Machine-learning estimates, not calculations

Within estimated r²SCAN+rVV10, a P4/mmm Sr2Nb5O9(001)/Fm-3m Rb2Se(111) stack (remark: this method failed a lab check: work of separation) is found to have an ideal work of separation of 0.39 J m⁻².
Within estimated r²SCAN+rVV10, a P6_3/mmc La(0001)/C2/m Lu2Si2O7(110) stack (remark: this method failed a lab check: work of separation) is found to have an ideal work of separation of 1.2 J m⁻².
a Fm-3m PrH2(110)/R-3m LiPb(11-20) stack was studied in estimated r²SCAN+rVV10, where its ideal work of separation equals 0.94 J m⁻².
Cmcm TiSi2(010) on Pm-3m MgAu(100) was studied in estimated r²SCAN+rVV10, where its ideal work of separation equals 2.32 J m⁻².
Within estimated r²SCAN+rVV10, an I4/mcm Pt3Ge(101)/I4/mmm In(110) stack is found to have an ideal work of separation of 2.32 J m⁻².
Within estimated r²SCAN+rVV10, a Pm-3m Ni3Ge(111)/Im-3m Ta(110) stack is found to have an ideal work of separation of 4.81 J m⁻².
a Fd-3m LaNi2(100)/Pm-3m TiRu(111) stack was studied in estimated r²SCAN+rVV10, where its ideal work of separation equals 3.68 J m⁻².
P42/mnm CoGa3(100) on I41/amd Sn(110) was studied in estimated r²SCAN+rVV10, where its ideal work of separation equals 1.57 J m⁻².
a Pmmn Cu3Sn(001)/Fd-3m Si(111) stack was studied in estimated r²SCAN+rVV10 (remark: this method failed a lab check: work of separation), where its ideal work of separation equals 2.04 J m⁻².
a P6_3/mmc Lu(0001)/R-3m PtCoO2(01-12) stack was studied in estimated r²SCAN+rVV10, where its ideal work of separation equals 4.43 J m⁻².
Within estimated r²SCAN+rVV10, a Fm-3m CaSe(100)/F-43m SiC(110) stack is found to have an ideal work of separation of 0.58 J m⁻².
a Fd-3m LuRh2(110)/P4_2/nmc ZrO2(100) stack was studied in estimated r²SCAN+rVV10 (remark: this method failed a lab check: work of separation), where its ideal work of separation equals 2.02 J m⁻².
Within estimated r²SCAN+rVV10, a Fm-3m ErSb(100)/Fm-3m LiF(100) stack (remark: this method failed a lab check: work of separation) is found to have an ideal work of separation of 0.35 J m⁻².
Within estimated r²SCAN+rVV10, an I-42d CuInS2(110)/Fm-3m NaCl(110) stack is found to have an ideal work of separation of 0.67 J m⁻².
a Fm-3m Cs2SnCl6(100)/I4/mmm Ca4As2O(001) stack was studied in estimated r²SCAN+rVV10, where its ideal work of separation equals 0.21 J m⁻².
Within estimated r²SCAN+rVV10, Pm-3m SrTiO3(110) on Pnma Sb2Se3(101) is found to have an ideal work of separation of 0.54 J m⁻².
Within estimated r²SCAN+rVV10, a Fm-3m Co2MnGe(110)/Fd-3m PrPt2(110) stack is found to have an ideal work of separation of 3.19 J m⁻².
NiAl(110) on PbF2(111) (fluorite structure) was studied in estimated r²SCAN+rVV10 (remark: this method failed a lab check: a work of adhesion's change between two substrates), where its ideal work of separation equals 1.08 J m⁻².
Within estimated r²SCAN+rVV10, a F-43m InAs(111)A/P6_3/mmc BN(0001) stack is found to have an ideal work of separation of 0.35 J m⁻².
P42/mnm TaO2(100) on Pnma NiSi(001) was studied in estimated r²SCAN+rVV10, where its ideal work of separation equals 1.42 J m⁻².
Within estimated r²SCAN+rVV10, a P-3m1 ZrTe2(0001)/Pm-3n Mo3Si(111) stack is found to have an ideal work of separation of 1.81 J m⁻².
Within estimated r²SCAN+rVV10, a Pnma PdGe(101)/Fm-3m YN(100) stack (remark: this method failed a lab check: work of separation) is found to have an ideal work of separation of 1.48 J m⁻².
Within estimated r²SCAN+rVV10, a R-3c Ga2O3(01-12)/I4/mmm BaO2(001) stack is found to have an ideal work of separation of 0.71 J m⁻².
P6/mmm ZrB2(10-11) on P213 RhSi(111) was studied in estimated r²SCAN+rVV10, where its ideal work of separation equals 3.47 J m⁻².
a Fm-3m Li2O(111)/R-3m AgScO2(0001) stack was studied in estimated r²SCAN+rVV10, where its ideal work of separation equals 1.16 J m⁻².
a Fm-3m Au(111)/P-3m1 CaZn2P2(0001) stack was studied in estimated r²SCAN+rVV10 (remark: this method failed a lab check: work of separation), where its ideal work of separation equals 1.28 J m⁻².
an I4/mcm Ta2Ni(110)/P6_3/mmc BaNiO3(10-10) stack was studied in estimated r²SCAN+rVV10 (remark: this method failed a lab check: work of separation), where its ideal work of separation equals 3.88 J m⁻².
a P6_3/mmc NiAs(10-10)/P4/mbm Nb3Si2(100) stack was studied in estimated r²SCAN+rVV10, where its ideal work of separation equals 2.96 J m⁻².
a Pm-3m ScAl3(111)/Fd-3m LiGa(111) stack was studied in estimated r²SCAN+rVV10, where its ideal work of separation equals 1.14 J m⁻².
a P6_3/mmc RhTe(10-10)/Pm-3m TiRu(110) stack was studied in estimated r²SCAN+rVV10, where its ideal work of separation equals 2.94 J m⁻².
Within estimated r²SCAN+rVV10, Fm-3m TiC(100) on C2/m Ga4GeO8(20-1) (remark: this method failed a lab check: work of separation) is found to have an ideal work of separation of 0.62 J m⁻².
Within estimated r²SCAN+rVV10, RuAl(110) on top of BaO-terminated BaSnO3(001) (remark: this method failed a lab check: a work of adhesion's change between two substrates) is found to have an ideal work of separation of 0.73 J m⁻².